amorphous 57Al2O3-43Ta2O5 (mol%)
functional: ML-r²SCAN
remark: a learned potential made the glass
formation energy: -3.03 eV atom⁻¹

La3Ir2Pt2Ge4 (Immm, no. 71)
functional: ML-r²SCAN
plasma frequency ωp: 3.00 eV

a-Sb31Te58Se11
functional: ML-r²SCAN+D3
remark: a learned potential made the glass
formation energy: -0.02 eV atom⁻¹

Ni5Al4 (I4/mmm), (101) surface
functional: ML-r²SCAN
work function φ: 4.53 eV

amorphous Te20Se80
functional: ML-r²SCAN+rVV10
remark: a learned potential made the glass
formation energy: 0.10 eV atom⁻¹

PtPb4/ZnO(10-10) contact
functional: ML-r²SCAN with HSE06 band edges
remark: this method failed a lab check
Schottky barrier height for electrons: 0.03 eV

amorphous Y0.9Nb0.1O1.6 on 4H-SiC
functional: ML-r²SCAN with hybrid band edges
remark: a learned potential made the glass; this method failed a lab check
conduction-edge offset (barrier for electrons): -0.11 eV

Li9Be3Cu3Si2S13 (P-1, no. 2), (01-1) surface plane, from the bulk band edges
functional: ML-r²SCAN
ionization potential: 4.85 eV

Sr2Sn13 (P-1, no. 2)
functional: ML-r²SCAN
plasma frequency ωp: 3.31 eV

TiN/Ga2AsSb(001) contact
functional: ML-r²SCAN with HSE06 band edges
remark: this method failed a lab check
Schottky barrier height for electrons: 0.20 eV

amorphous Ge44Si8Te24Se24
functional: ML-r²SCAN with HSE06's shift
remark: a learned potential made the glass; this method failed a lab check
estimated Tauc gap: 0.64 eV

Ag5S3 (Cmcm, no. 63)
functional: ML-r²SCAN
plasma frequency ωp: 2.37 eV

HgGa2SnAs4 (I-42m, no. 121), Hg vacancy migration, ion charge: 2, path: the easiest
functional: ML-r²SCAN+rVV10 on a learned potential's paths
migration barrier: 1.67 eV

Pm-3m ScPt(110) on Imma Zn2SnO4(001) [spinel (100)]
functional: ML-r²SCAN+rVV10 with HSE06 band edges
remark: this method failed a lab check
Schottky barrier height for electrons: -0.09 eV

NiPt3Si2 (R-3m)
functional: ML-r²SCAN
elastic shear modulus: 71 GPa

SnPO4 (Pnma, no. 62), neutral vacancy on the P sublattice, μ_P at the P-rich limit
functional: ML-r²SCAN+U
energy of formation: 11.25 eV